Compound & Symmetry & System & Theory & Remark & Result \\
\hline
monolayer PtS$_2$ on a NbS$_2$ electrode & - & - & ML-r2SCAN+rVV10 & - & unrelaxed work of adhesion 0.29 J m-2 \\
(10$\bar{1}$1) Sr$_6$WSe$_6$F$_6$ surface & No. 148 & - & ML-r2SCAN+rVV10 & - & IP 4.81 eV \\
Sr$_2$CaMoO$_6$ & No. 14 & - & ML-r2SCAN+rVV10 & - & estimated band gap E$_g$ 2.73 eV \\
β-Al0.5In0.25Ga1.25O3/β-Al1.25In0.5Ga0.25O3 on β-Al0.5Ga1.5O3(−201) & - & - & an ML model of a dielectric-dependent hybrid with spin–orbit coupling & this method failed a lab check & valence band offset ΔE$_v$ (positive if lower in β-Al$_{1.25}$In$_{0.5}$Ga$_{0.25}$O$_3$) 0.04 eV \\
(1$\bar{1}$0) CeHfZn$_2$SbN$_3$ surface & No. 1 & - & ML-DFT (r2SCAN) & - & IP 4.07 eV \\
Si0.34375Ge0.65625/Hg0.375Zn0.625S on Si0.75Ge0.25(001) & - & - & ML-HSE06 with spin–orbit coupling & this method failed a lab check & valence band offset ΔE$_v$ (positive if lower in Hg$_{0.375}$Zn$_{0.625}$S) 1.30 eV \\
La$_3$SmY$_3$ReO$_{14}$ & No. 1 & - & ML-HSE06, on the structure from r2SCAN & - & HSE06 electronic dielectric constant 4.26 \\
Ag2Sn2Si3P6 & I-42m & neutral Sn vacancy, Sn-rich & ML-DFT (r2SCAN) & - & energy of formation 1.26 eV \\
interface of GaP$_{0.5625}$As$_{0.4375}$ with Ga$_{0.0625}$Al$_{0.9375}$As on a (001) In$_{0.25}$Ga$_{0.75}$As substrate & - & - & ML-HSE06 with spin–orbit coupling & this method failed a lab check & valence band offset ΔE$_v$ (positive if lower in Al$_{0.9375}$Ga$_{0.0625}$As) 0.43 eV \\
(010) OsGe$_2$ surface & No. 12 & - & ML-DFT (r2SCAN) & - & work function 4.78 eV \\
AgInSeS & Cc & As on S's site & ML-DD-RSH-CAM & further charges may be stable & (0/-) thermodynamic transition level above the valence band edge 1.11 eV \\
interface of AlP with CdS on a (001) GaAs substrate & - & - & ML-HSE06 with spin–orbit coupling & this method failed a lab check & conduction band offset ΔE$_c$ (positive if lower in AlP) -0.47 eV \\
ordered Ba$_{0.5}$Sr$_{0.5}$Ca$_2$H$_5$F & No. 129 & - & ML-DFT (r2SCAN) & - & electron band mass 0.74 m₀ \\
LaPS$_4$ & No. 14 & - & ML-r2SCAN+rVV10 & - & B$_0$ 33.8 GPa \\
ordered ZnTe$_{0.5}$Se$_{0.5}$ & No. 8 & $\mathrm{Al_{Zn}}$ defect, in the growth that favours it most & ML-r2SCAN+rVV10 with HSE06 band edges & further charges may be stable & E$_{form}$ (E$_F$ at midgap) 0.18 eV \\
ZnGa$_4$As$_4$S & No. 160 & $\mathrm{N_{S}}$ defect & ML-r2SCAN with HSE06 band edges & further charges may be stable & (0/-) thermodynamic transition level above the valence band edge 0.02 eV \\